Read every value below as a machine-learned estimate of what the stated method would give, not as a calculation or measurement. Some random noise has been added.

The estimated HSE06 result for the binding energy (separated minus paired, all defects neutral) of SiGe, ordered as zinc blende (the real alloy is random) containing an extra Cr atom between lattice sites and the Nb-on-Si substitution as nearest neighbours is about 1.1 eV.
The estimated HSE06 number for the pair dissociation energy (energy needed to split the neutral pair into isolated neutral defects) of the 1NN complex of the vanadium-on-Ge substitution with Ag on the Si sublattice in SiGe, ordered as zinc blende (the real alloy is random) is about 1.47 eV.
Using estimated HSE06, we find that the interstitial-to-cluster binding energy for one Cr atom in an interstitial position added to a vacant site bordered by three C in substitutional positions in Ge (Fd-3m) (remark: all defects neutral) is about 4.3 eV.
Within the estimated HSE06 approximation, the interstitial-to-cluster binding energy for a single Mo interstitial bound to the Sn2V cluster in germanium (remark: all defects neutral) takes the value 2.3 eV.
The entry for a vacancy decorated with three B on adjacent substitutional sites in Si after capturing an interstitial Fe atom records the estimated HSE06 attachment energy (one extra neutral interstitial joining a neutral cluster, positive if bound) as 2.9 eV.
What does estimated HSE06 give for the interstitial trapping energy of a single Zr interstitial bound to a dopant-vacancy complex of composition Ga3V in Si (Fd-3m) (remark: all defects neutral)? 1.9 eV.
This section concerns substitutional In on the Si site and one La atom in place of a host Si atom on neighbouring sites in SiGe, ordered as zinc blende (the real alloy is random), whose neutral complex binding energy in estimated HSE06 is about 0.0 eV.
With the estimated HSE06 functional, the trapping energy (energy released when the neutral cluster binds one more neutral interstitial) for a dopant-vacancy complex of composition SiV in germanium with the Mo interstitial attached works out to 4.02 eV.
For interstitial Ru and substitutional Ti on the Si site on neighbouring sites in silicon, the estimated HSE06 pair binding strength (energy by which the neutral pair lies below its separate neutral constituents) is 1.27 eV.
Entry for a complex of one vacancy and three N on adjoining lattice sites in Ge after capturing an interstitial Mn atom (remark: all defects neutral): estimated HSE06 interstitial-to-cluster binding energy = 1.9 eV.
The estimated HSE06 result for the total binding energy of a vacancy with four Te on neighbouring lattice sites in Si (remark: all defects neutral) is about 10.83 eV.
Here the interstitial trapping energy (energy before capture minus energy after, neutral charge states throughout) for interstitial F held at the GaV cluster in Ge (Fd-3m) is given by estimated HSE06 as about 2.6 eV.
